Surrogate-model predictions

[ML-r²SCAN+rVV10] hexagonal MoS2(0001) on top of Ge2ON2(110): work of separation = 0.36 J/m2
[ML-r²SCAN+rVV10] KO(010) on top of cubic GeTe(100): work of separation = 0.37 J/m2
[ML-r²SCAN+rVV10] Nb5Te4(110) on top of TiAl3(101): work of separation = 1.58 J/m2
[ML-r²SCAN+rVV10] rhombohedral Ga2O3(0001) on top of Ba3V2O8(0001): work of separation = 1.37 J/m2
[ML-r²SCAN+rVV10] V3S(100) on top of TaP(103): work of separation = 3.24 J/m2
[ML-r²SCAN+rVV10] ZrMo2O8(001) on top of PrScO3(100): work of separation = 1.49 J/m2
[ML-r²SCAN+rVV10] Na(110) coating on Co2Si-type Ni2Si(210) (remark: this method has passed no lab check, and failed one on pairs that react): work of separation = 1.54 J/m2
[ML-r²SCAN+rVV10] R3m MoS2(0001) on R-3m TlBiS2(0001): work of separation = 0.25 J/m2
[ML-r²SCAN+rVV10] LiGa(111) on top of Ta2Ni(110): work of separation = 3 J/m2
[ML-r²SCAN+rVV10] Immm Ti3B4(001) on Pa-3 ZnSe2(100) (remark: this method failed a lab check: work of separation): work of separation = 3.08 J/m2
[ML-r²SCAN+rVV10] NdMg2(111) on top of TiS2(0001) (remark: this method failed a lab check: work of separation): work of separation = 2.45 J/m2
[ML-r²SCAN+rVV10] W5Si3(100) on top of RuSi(100) (remark: this method failed a lab check: work of separation): work of separation = 3.67 J/m2
[ML-r²SCAN+rVV10] R-3 CaSnO3(01-12) on Imma Zn2SnO4(101) [spinel (111)]: work of separation = 1.72 J/m2
[ML-r²SCAN+rVV10] NdCuS2(001) on top of PbS(111): work of separation = 0.45 J/m2
[ML-r²SCAN+rVV10] Ni3Sn4(001) on top of BaO(100) (remark: this method failed a lab check: work of separation): work of separation = 0.74 J/m2
[ML-r²SCAN+rVV10] Pm-3m YAg(111) on I4/mmm ZrH2(101): work of separation = 1.75 J/m2
[ML-r²SCAN+rVV10] LaCd(100) on top of CuMnAs(100): work of separation = 2.26 J/m2
[ML-r²SCAN+rVV10] P63mc ZnS(10-10) on Fm-3m MnO(100): work of separation = 0.69 J/m2
[ML-r²SCAN+rVV10] Zr5Si3(10-10) on top of Ge2ON2(110) (remark: this method failed a lab check: work of separation): work of separation = 3.32 J/m2
[ML-r²SCAN+rVV10] P4/nmm PaAs2(001) on Pm-3m NbO(100): work of separation = 2.33 J/m2
[ML-r²SCAN+rVV10] I4/mmm Hf3Te2(001) on Pnma GeSe(100) (remark: this method failed a lab check: work of separation): work of separation = 0.35 J/m2
[ML-r²SCAN+rVV10] LiGa(111) on top of MoC(10-11): work of separation = 2.27 J/m2
[ML-r²SCAN+rVV10] CuAu3(100) on top of WB(112): work of separation = 3.1 J/m2
[ML-r²SCAN+rVV10] Fm-3m HfN(100) on Pm-3m HoTl(111): work of separation = 1.8 J/m2
[ML-r²SCAN+rVV10] Ra(110) on top of LaOF(101) (remark: this method failed a lab check: work of separation): work of separation = 0.55 J/m2
[ML-r²SCAN+rVV10] Mo3B2(100) on top of CuTe(001): work of separation = 2.09 J/m2
[ML-r²SCAN+rVV10] SmSF(001) on top of CaO(100): work of separation = 0.54 J/m2
[ML-r²SCAN+rVV10] P4/mbm Mo3B2(110) on P6/mmm AlB2(10-11): work of separation = 5.04 J/m2
[ML-r²SCAN+rVV10] I4/mcm Pt3Ge(101) on Fm-3m NaCl(110) (remark: this method failed a lab check: work of separation): work of separation = 0.58 J/m2
[ML-r²SCAN+rVV10] NbRh3(100) on top of Al(110): work of separation = 5.28 J/m2
[ML-r²SCAN+rVV10] Fe3Si(100) on top of Sm2O2Se(01-11) (remark: this method failed a lab check: work of separation): work of separation = 2.01 J/m2
[ML-r²SCAN+rVV10] TiIr3(100) on top of YSi(001): work of separation = 3.99 J/m2